Mg₂₇Ni₈TcO₃₆ [#123] | ML-r²SCAN+U (remark: without LO-TO splitting) | ω_max(Γ): 650 cm-1
Na₂CoO₄ [#91] | ML-r²SCAN+U (remark: without LO-TO splitting) | ω_max(Γ): 766 cm-1
CaNbPt [#62] | ML-r²SCAN (remark: without LO-TO splitting) | ω_max(Γ): 252 cm-1
YBiS₃ [#161] | ML-r²SCAN (remark: without LO-TO splitting) | ω_max(Γ): 309 cm-1
LaBiCu₂O₂S₂ [#99] | ML-r²SCAN (remark: without LO-TO splitting) | ω_max(Γ): 460 cm-1
CsEuAsO₃ [#14] | ML-r²SCAN+rVV10 (remark: without LO-TO splitting) | ω_max(Γ): 756 cm-1
Cs₃RbCe₄S₈ [#2] | ML-r²SCAN+rVV10 (remark: without LO-TO splitting) | ω_max(Γ): 264 cm-1
Tb₃AsO₃ [#62] | ML-r²SCAN (remark: without LO-TO splitting) | ω_max(Γ): 589 cm-1
Li₂Gd₃VW₄O₂₀ [#82] | ML-r²SCAN (remark: without LO-TO splitting) | ω_max(Γ): 962 cm-1
Ti₆₃MnGaGeMo [#6] | ML-r²SCAN (remark: without LO-TO splitting) | ω_max(Γ): 316 cm-1
W₂Ga₂C [#194] | ML-r²SCAN (remark: without LO-TO splitting) | ω_max(Γ): 683 cm-1
Rb₂PdO₂ [#71] | ML-r²SCAN (remark: without LO-TO splitting) | ω_max(Γ): 510 cm-1
Sr₄P₂O [#64] | ML-r²SCAN (remark: without LO-TO splitting) | ω_max(Γ): 431 cm-1
Ni₂ZnSnSe₄ [#121] | ML-r²SCAN (remark: without LO-TO splitting) | ω_max(Γ): 232 cm-1
CuTeS₂ [#186] | ML-r²SCAN+rVV10 (remark: without LO-TO splitting) | ω_max(Γ): 356 cm-1
CuNbO₃ [#14] | ML-r²SCAN (remark: without LO-TO splitting) | ω_max(Γ): 810 cm-1
Na₄Cd₃FeC₆O₁₀ [#19] | ML-r²SCAN (remark: without LO-TO splitting) | ω_max(Γ): 1864 cm-1
La4Fe2O9 [P21/c] | ML-r²SCAN (remark: without LO-TO splitting) | ω_max(Γ): 722 cm-1
Sr₂FeAlO₆ [#123] | ML-r²SCAN+U (remark: without LO-TO splitting) | ω_max(Γ): 666 cm-1
CuAlSeTe [#9] | ML-r²SCAN (remark: without LO-TO splitting) | ω_max(Γ): 351 cm-1
MgBe7O8 [P3m1] | ML-r²SCAN0 (remark: without LO-TO splitting) | ω_max(Γ): 998 cm-1
KNbTe₂ [#187] | ML-r²SCAN+rVV10 (remark: without LO-TO splitting) | ω_max(Γ): 240 cm-1
Ti₂PoO₆ [#2] | ML-r²SCANh (remark: without LO-TO splitting) | ω_max(Γ): 823 cm-1
Ruddlesden–Popper Nd₂Ti₂O₅S₂ | ML-r²SCAN (remark: without LO-TO splitting) | ω_max(Γ): 891 cm-1